Predictions of a model fitted to DFT:

| compound | symmetry | functional | result |
|---|---|---|---|
| Y₁₅Pd₂Rh | C2/m | ML-PBEsol | shear modulus 23.9 GPa |
| Ti₃Zr₂HfS₁₂ | P-31m | ML-r2SCAN and r2SCAN+rVV10 | electronic permittivity 10.4 |